# Learned estimates of DFT results

When tetragonal Na₂U₂ZrO₈F₂ (space group I4₁/amd, tetragonal) is calculated with ML-DFT-r2SCAN, the elastic stiffness constant C12 is 53 GPa.
When trigonal ZnSb₄S₇ (space group P-3m1, trigonal) is calculated with ML-r2SCAN+rVV10, the elastic stiffness constant C12 is 37 GPa.
When trigonal Cd₂Ga₂Te₅ (space group P-3m1, trigonal) is calculated with ML-r2SCAN+rVV10, the elastic stiffness constant C12 is 29 GPa.
We ran ML-r2SCAN+rVV10 on triclinic As₂₀I₂₀F₂N₂O₄ (space group P-1, triclinic) and found that its elastic stiffness constant C12 is 6 GPa.
When orthorhombic Bi₂SO₄ (space group Fddd, orthorhombic) is calculated with ML-DFT-r2SCAN, the elastic stiffness constant C12 is 52 GPa.
When cubic ZnWMg₄ (space group F-43m, cubic) is calculated with ML-DFT-r2SCAN, the elastic stiffness constant C12 is 46 GPa.
We ran ML-DFT-r2SCAN on tetragonal ZrMn₅Si₄P (space group I4mm, tetragonal) and found that its elastic stiffness constant C12 is 84 GPa.
When hexagonal Mg₂AgTeIrOs₃ (space group P-62m, hexagonal) is calculated with ML-DFT-r2SCAN, the elastic stiffness constant C12 is 129 GPa.
When tetragonal RhGa₂Ge (space group I4/mmm, tetragonal) is calculated with ML-DFT-r2SCAN, the elastic stiffness constant C12 is 103 GPa.
We ran ML-DFT-r2SCAN on monoclinic Ba₂Mo₂O₅ (space group C2/m, monoclinic) and found that its elastic stiffness constant C12 is 74 GPa.
We ran ML-DFT-r2SCAN on orthorhombic La₂Hf₂Zn₈Cu₃Ni (space group Cmm2, orthorhombic) and found that its elastic stiffness constant C12 is 70 GPa.
We ran ML-DFT-r2SCAN on monoclinic CaGa₂Si₂Pd (space group C2/m, monoclinic) and found that its elastic stiffness constant C12 is 54 GPa.